A fitted model's guesses for materials that may not exist.

[ML-r2SCAN meta-GGA] ScB2 on 6H-SiC(000-1): interfacial energy = 0.82 J/m^2